ML-r2SCAN + spin-orbit coupling predicts that PbTi$_2$O$_5$ in C2 has a SOC-induced spin-splitting parameter α (conduction band) of 0.140 eV Å.

ML-r2SCAN + spin-orbit coupling predicts that rhombohedral TlBi2ErO6 in R3, #146 has a SOC-induced spin-splitting parameter α (conduction band) of 0.818 eV Å.